Estimates, from a fitted model

Datasheet — Nd2MnC3
ML-estimated enthalpy of formation ........ -0.29 eV atom⁻¹
Datasheet — Ce0.78Eu0.22O1.925
ML-estimated band gap ........ 3.14 electron volts
Datasheet — NaYbSi3O8
ML-estimated thermal conductivity ........ 3.02 W m⁻¹ K⁻¹
Datasheet — Sc0.3Y0.7H2.9 (space group P-3c1)
ML-estimated band gap ........ 2.82 electron volts